ML-DFT (r2SCAN) predicts that orthorhombic Ca6La4SnO13 in Pnma has a static permittivity of 26.

ML-r2SCAN+rVV10 gives a (111)-oriented orthorhombic ordered BiI2Br0.75Cl0.25 surface in Pnma an ionization energy of 6.6 eV.

ML-GW (G0W0@r2SCAN) predicts that rhombohedral Si2O3Br2 in R-3 has a predicted band gap of 8.2 eV.

ML-DFT (r2SCAN) predicts that a neutral Cu vacancy in tetragonal Sc4MgCu3 in P4/mmm (under copper-rich conditions) has a defect formation energy of 1.1 eV.

ML-DFT (r2SCAN) predicts that orthorhombic Sn6OsTi5 in Immm has a phonon-limited resistivity at 300 K of 99 μΩ cm.

ML-r2SCAN+rVV10 gives the ML GaS/Ta2Se interface a unrelaxed work of separation of 0.3 J/m².

ML-r2SCAN+rVV10 with HSE06 band edges predicts that cubic Fe4N(100) on BAlP2(001) (P-4m2) [zincblende (100)] (remark: this method failed a lab check) has an electron barrier of 0.7 eV.

ML-r2SCAN+rVV10 predicts that the (110) surface of AgCdAlTe3 in C2221 has a surface energy of 0.4 J/m2.